Estimated by a model fitted to DFT

According to ML-HSE06, Br on O's site next to interstitial Li in monoclinic HfO2 in P21/c (remark: shallow levels aren't counted) has a transition level for +2/0 relative to the VBM of 4.92 eV. According to surrogate HSE06, strontium substituting for carbon paired with a carbon interstitial in 4H-SiC in P63mc (remark: shallow levels aren't counted) has a transition level above valence band (-1/-2) of 2.86 eV. At the surrogate HSE06 level, a complex of a Ti atom occupying a Ga site and interstitial C in wurtzite GaN (remark: shallow levels aren't counted) shows a +1/0 ionization level above the VBM of 2.24 eV. At the estimated HSE06 level, Ag at a site normally held by Ga and Re on the Ga sublattice on neighbouring sites in monoclinic Ga2O3 (remark: shallow levels aren't counted) shows a +1/0 charge-state transition energy above the VBM of 2.09 eV.